Within ML-r2SCAN meta-GGA, Ag5(O2)6 (P2/m, monoclinic) is found to have a cohesive energy of the solid of 2.88 eV per atom.
Cs4Hg3AuSi4S12 (C2, monoclinic) was studied in ML-r2SCAN+rVV10, where its cohesive energy of the solid equals 3.59 eV per atom.
Within ML-r2SCAN+rVV10, AuGeSe4 (C2/m, monoclinic) is found to have a cohesive energy of the solid of 3.22 eV per atom.
LiCrO2(AsO4) (Pna2_1, orthorhombic) was studied in ML-r2SCAN+rVV10, where its cohesive energy of the solid equals 4.55 eV per atom.
Within ML-r2SCAN+rVV10, V6Ag3Te5 (I4/mmm) is found to have a cohesive energy of the solid of 4.00 eV per atom.
La6IrPt5 (C2/m) was studied in ML-r2SCAN meta-GGA, where its cohesive energy of the solid equals 6.07 eV per atom.
Sr5CuIr4O18 (P2_12_12_1, orthorhombic) was studied in ML-r2SCAN meta-GGA, where its cohesive energy of the solid equals 4.99 eV per atom.
Within ML-r2SCAN meta-GGA, Al4GaF15 (R-3c) is found to have a cohesive energy of the solid of 5.18 eV per atom.
Y16Co3BiO4 (F-43m, cubic) was studied in ML-r2SCAN meta-GGA, where its cohesive energy of the solid equals 5.01 eV per atom.
Ni2GeAs3 (Cc, monoclinic) was studied in ML-r2SCAN meta-GGA, where its cohesive energy of the solid equals 3.81 eV per atom.
Within ML-r2SCAN meta-GGA, Sr7B3 (C2, monoclinic) is found to have a cohesive energy of the solid of 3.15 eV per atom.
Within ML-r2SCAN+rVV10, RaSrPo2 (R-3m) is found to have a cohesive energy of the solid of 3.85 eV per atom.
Ga4Fe3Si4Ru5Pt6 (P4/mmm, tetragonal) was studied in ML-r2SCAN meta-GGA, where its cohesive energy of the solid equals 5.52 eV per atom.
Within ML-r2SCAN meta-GGA, Mo6TcP2 (I4/mmm, tetragonal) is found to have a cohesive energy of the solid of 5.37 eV per atom.
Al2NiIr3Ge4 (P-4m2, tetragonal) was studied in ML-r2SCAN meta-GGA, where its cohesive energy of the solid equals 5.29 eV per atom.
Mg5PtRh4 (Cm, monoclinic) was studied in ML-r2SCAN meta-GGA, where its cohesive energy of the solid equals 4.15 eV per atom.
Within ML-r2SCAN meta-GGA, PdCuSn (C2/m, monoclinic) is found to have a cohesive energy of the solid of 4.01 eV per atom.
Within ML-r2SCAN meta-GGA, V2Zn2Sn3Pd3 (P4mm, tetragonal) is found to have a cohesive energy of the solid of 3.72 eV per atom.
Ti3WC4 (Cmmm, orthorhombic) was studied in ML-r2SCAN meta-GGA, where its cohesive energy of the solid equals 7.38 eV per atom.
Within ML-r2SCAN meta-GGA, Mg2FeCu (Fm-3m, cubic) is found to have a cohesive energy of the solid of 2.83 eV per atom.
Na2CeBiSe4 (P2/m) was studied in ML-r2SCAN+rVV10, where its cohesive energy of the solid equals 3.86 eV per atom.
Ce7In2Ge2Rh5 (Fmmm, orthorhombic) was studied in ML-r2SCAN meta-GGA, where its cohesive energy of the solid equals 5.04 eV per atom.
S3O2(O2)3 (P2_1, monoclinic) was studied in ML-r2SCAN meta-GGA, where its cohesive energy of the solid equals 3.94 eV per atom.
Sc5As2P2 (Cmce) was studied in ML-r2SCAN meta-GGA, where its cohesive energy of the solid equals 5.07 eV per atom.
Ta4SiAl (P4/mcc, tetragonal) was studied in ML-r2SCAN meta-GGA, where its cohesive energy of the solid equals 7.08 eV per atom.
Within ML-r2SCAN meta-GGA, CaCo2Al2C (P2/m, monoclinic) is found to have a cohesive energy of the solid of 4.66 eV per atom.
Within ML-r2SCAN meta-GGA, PRhAl6 (P4/mmm, tetragonal) is found to have a cohesive energy of the solid of 4.15 eV per atom.
Ge2H8N10O4 (Pca2_1, orthorhombic) was studied in ML-r2SCAN+rVV10, where its cohesive energy of the solid equals 4.02 eV per atom.
Within ML-r2SCAN meta-GGA, Ni3Au2Zn4 (C2/m, monoclinic) is found to have a cohesive energy of the solid of 3.11 eV per atom.
Within ML-r2SCAN meta-GGA, CuMnRhS4 (Imma, orthorhombic) is found to have a cohesive energy of the solid of 4.15 eV per atom.
Y3CoN4 (Pbcm, orthorhombic) was studied in ML-r2SCAN meta-GGA, where its cohesive energy of the solid equals 5.92 eV per atom.
Within ML-r2SCAN+rVV10, CoSnSe (P4/nmm) is found to have a cohesive energy of the solid of 3.87 eV per atom.